formula & space group & system & method & remark & result \\
\hline
Ag(001) on a rock salt-type LiCl(110) substrate & - & - & ML-r2SCAN+rVV10 with HSE06 band edges & - & electron barrier 3.73 eV \\
LaMg₂Ti & P6₃/mmc & - & ML-r2SCAN meta-GGA & - & formation energy 0.09 eV/atom \\
hexagonal InS(0001) contacted by fcc Ag(100) & - & - & ML-r2SCAN+rVV10 with HSE06 band edges & this method failed a lab check & electron barrier -0.21 eV \\
Ge₀.₄₄La₀.₂₈Y₀.₂₈Ox glass & - & - & an ML model of a learned potential & - & density 4.95 g/cm³ \\
NbB & Fd-3m & Nb migration by the vacancy mechanism, path: the easiest & ML-r2SCAN on a learned potential's paths & - & migration barrier 3.24 eV \\
Mg2GeSe4 & Pnma & Al on Ge's site & ML-r2SCAN with HSE06 band edges & further charges may be stable & transition level above valence band (0/-1) 0.39 eV \\
Se in Ag at 650 K & - & - & ML-r2SCAN meta-GGA & - & free energy of segregation to grain boundaries -0.32 eV \\
In0.5Al0.0625Ga0.4375As/In0.3125Al0.6875As0.875Sb0.125 on In0.375Al0.625As(001) & - & - & ML-HSE06+SOC & this method failed a lab check & hole barrier from the first layer into the second 0.13 eV \\
Sc₂TeS₅ & Pbam & - & ML-HSE06 with spin-orbit coupling & - & estimated band gap 0.94 eV \\
Cs₂ZrSi₂Ge₂O₁₀ & P1 & - & ML-r2SCAN meta-GGA & - & static dielectric constant 7.9 \\
Rb₂Co₃S₄ & Ibam & (011)-oriented surface & ML-r2SCAN meta-GGA & - & ionization energy 4.12 eV \\
La₃CoGa & C2/m & - & ML-r2SCAN+rVV10 & - & shear modulus 16.0 GPa \\